Estimated by a model fitted to DFT

ML-estimated HSE06 predicts that a complex of a V_C vacancy and a Cr_i interstitial in 4H-SiC (remark: shallow levels aren't counted) has a +1/0 level relative to the VBM of 1.56 eV.
ML-HSE06 gives the V_Ga defect with a single Br atom replacing P as its nearest neighbour in zinc-blende GaP in F-43m (remark: shallow levels aren't counted) a transition level above valence band (0/-1) of 0.49 eV.
estimated HSE06 gives the Mn interstitial adjacent to one Zn atom in place of a host Si atom in diamond cubic Si in Fd-3m (remark: shallow levels aren't counted) a ε(0/-1) − E_V of 1.13 eV.
ML-predicted HSE06 gives the Mg_Ti-Ni_i complex in anatase TiO2 in I41/amd (remark: shallow levels aren't counted) a ε(0/-1) above the valence band maximum of 2.62 eV.
estimated HSE06 gives the Cl_O-Te_O pair in alpha-Al2O3 in R-3c (remark: shallow levels aren't counted) an energy of the +3/+2 transition above the valence band top of 1.42 eV.
ML-estimated HSE06 predicts that a complex of Li at a Mo site and N substituting for S in 2H-MoS2 (remark: shallow levels aren't counted) has a ε(0/-1) − E_V of 0.37 eV.
estimated HSE06 gives one Ge atom in place of a host Al atom and a single Ag atom replacing Al side by side in wurtzite AlN (remark: shallow levels aren't counted) a thermodynamic -1/-3 level above the valence band of 5.54 eV.
ML-predicted HSE06 predicts that a complex of molybdenum in place of one gallium atom and substitutional silicon on the gallium sublattice in zinc-blende GaSb (remark: shallow levels aren't counted) has a +2/+1 charge-state transition energy above the VBM of 0.16 eV.
ML-predicted HSE06 gives N on C's site next to interstitial Na in diamond (remark: shallow levels aren't counted) a location of ε(+2/+1) above the valence band edge of 1.48 eV.
surrogate HSE06 gives interstitial manganese beside a Sr_Hf substitution in monoclinic HfO2 in P21/c (remark: shallow levels aren't counted) an energy of the -1/-2 transition above the valence band top of 3.97 eV.
ML-predicted HSE06 predicts that calcium replacing an indium atom paired with substitutional zinc on the indium sublattice in c-In2O3 (remark: shallow levels aren't counted) has a -1/-2 ionization level above the VBM of 1.5 eV.
ML-estimated HSE06 gives Sn occupying one Zr site and substitutional Nb on the Zr site on neighbouring sites in monoclinic ZrO2 in P21/c (remark: shallow levels aren't counted) a thermodynamic charge transition level (-2/-3) from the valence band of 4.79 eV.